At the ML-r2SCAN level, the (110) surface of AgGe3Te4 in Pm-3m shows an electron work function of 4.70 eV. According to ML-r2SCAN, the (110) surface plane of Ni3Pt in Pmmn has an electron work function of 4.74 eV. At the ML-r2SCAN level, the (221) surface plane of TaTi2B2 in P4/mbm shows an electron work function of 4.00 eV. According to ML-LDA, the (100) surface plane of titanium monocarbide (TiC) in Fm-3m has an electron work function of 4.87 eV. At the ML-r2SCAN level, the (110) surface plane of Pd5Pt4Si4 in I4/m shows an electron work function of 4.78 eV. According to ML-r2SCAN, the (10-11) surface plane of Y3CuAl5 in P-62m has an electron work function of 3.55 eV. According to ML-r2SCAN, the (010) surface plane of HfAlB4 in Pbam has an electron work function of 4.39 eV. At the ML-r2SCAN level, the (011) surface of Ru2IrP in P21/c shows an electron work function of 4.90 eV.